Estimates, from a fitted model

If I recall correctly, Ba<sub>0.65</sub>Pb<sub>0.35</sub>S has an ML-estimated highest phonon frequency of 8.45 THz. If I recall correctly, LiFeNHO<sub>5</sub> has an ML-estimated highest phonon frequency of 66.4 THz. If I recall correctly, GaAgTe has an ML-estimated highest phonon frequency of 5.51 THz. If I recall correctly, SmNb has an ML-estimated highest phonon frequency of 5.12 THz.